In place of calculations or measurements, all entries below give a machine-learned model's estimate of what the named method would yield. Some random noise has been added.

Applied to a Bi_{Ge}-Ni_{Ge} pair in Ge, estimated DFT-HSE06 gives the binding energy Eb (neutral pair from neutral constituents, energy cost of separating the pair) as 1.4 eV.
Next is a layer of Rh (111) on a substrate of rock salt-structured TiN (001) with 5.6 atoms/nm² of Cr sandwiched between them (remark: this method has passed no lab check, and failed one on pairs that react), where estimated r2SCAN+rVV10 puts the relaxed work of separation (cost per unit area of detaching the film, with the impurity on the more favourable face) at 4.32 J/m2.
Here the relaxed adhesion energy (work per area to split the interface, minimized over which surface keeps the impurity) for Cu (111) bonded to In2O3 (0001) (corundum type) with H at a dose of 6.4e14 cm^-2 in between (remark: not checked against measurements) is given by estimated DFT-r2SCAN as 0.55 J/m2.
The estimated DFT-HSE06 data give the binding energy E$_{b}$ (positive means attraction) for neutral defects for a vacancy of O next to Y on Si's site in Si2N2O (Cmc21) as 3.8 eV.
The estimated DFT-HSE06 number for the pair binding energy for neutral defects (energy released on pairing) of Pt on Ge's site next to interstitial Ti in diamond-cubic Ge (Fd-3m) is about 1.8 eV.
For the Ta interstitial at the Ge (110) face beneath a layer of Re (hcp) (remark: an idealized interface), the estimated DFT-r2SCAN solute segregation energy (energy with the dopant at its preferred interface site less that with it in the semiconductor) is -3.6 eV.
The Eb for neutral defects (energy released on pairing) for Co(Si)-Sr(Si) in diamond cubic Si (Fd-3m, cubic), according to estimated DFT-HSE06, is 2.1 eV.
